Predictions of a model fitted to DFT (not calculations):

1. B6H10Cl4Ru2Pt (space group P21/c): ML-r2SCAN+rVV10 m_h 8 m_0
2. CaHI (calcium hydride iodide) (space group P4/nmm, No. 129): ML-r2SCAN+rVV10 m_h 0.9 m_0
3. Mn3PoSb2At8Br (space group P2_1, No. 4): ML-r2SCAN+rVV10 m_h 1.3 m_0
4. TiCrF6 (space group C2/m): ML-r2SCAN+U m_h 8 m_0
5. NaMoRe2O6 (space group P-1, No. 2): ML-r2SCAN+rVV10 m_h 3.1 m_0
6. YBeTaO5 (space group C2/c): ML-r²SCAN m_h 2.2 m_0
7. Sm2TeB2O8 (space group Pbcn, No. 60): ML-r²SCAN m_h 6 m_0
8. Y4Mn3Te6AuSe2 (space group P1, No. 1): ML-r²SCAN m_h 0.8 m_0
9. MnCrTcO6 (space group C2/c): ML-r2SCAN+U m_h 2.7 m_0
10. YbClF (space group P4/nmm, No. 129): ML-r²SCAN m_h 41 m_0
11. Ag2ZnMnO4 (space group P2/c, No. 13): ML-r2SCAN+U m_h 1.8 m_0
12. Cd2V2O7 (cadmium pyrovanadate) (space group P-1, No. 2): ML-r²SCAN m_h 4 m_0
13. SrPbYTaO6 (space group P42/n): ML-r²SCAN m_h 1.7 m_0
14. Th2Ta6Cr3GaF24 (space group C2/c, No. 15): ML-r2SCAN+rVV10 m_h 10 m_0
15. LaAuMg2S4 (space group Cmcm, No. 63): ML-r²SCAN m_h 0.9 m_0
16. TlHgCl3 (space group P21/m): ML-HSE06 with spin-orbit coupling where it matters, averaged at 300 K, over all directions avg. m_h* at the HSE06 level 1.7 m_0
17. LiMg2InTe4 (space group I-42m): ML-r2SCAN+rVV10 m_h 0.9 m_0
18. K2CeI6 (space group R-3): ML-r2SCAN+rVV10 m_h 3.2 m_0
19. Ra2ScAsO6 (space group Fm-3m, No. 225): ML-r²SCAN m_h 2.3 m_0
20. H12C18IN9Cl2 (space group Pm): ML-r2SCAN+rVV10 m_h 3.2 m_0
21. TiGe2Se4 (space group Imm2, No. 44), carriers: holes: ML-HSE06 with spin-orbit coupling where it matters, averaged at 300 K, over all directions avg. m_h* at the HSE06 level 0.4 m_0
22. Ra3Sc2V2SbS13 (space group Cc, No. 9): ML-r2SCAN+rVV10, without spin-orbit coupling, averaged at 300 K, over all directions average effective mass of holes 7 m_0
23. Ag24Sb7AsS32 (space group P212121): ML-r²SCAN m_h 2.4 m_0
24. C14H13PdF3OS (space group P-1, No. 2): ML-r2SCAN+rVV10 m_h 11 m_0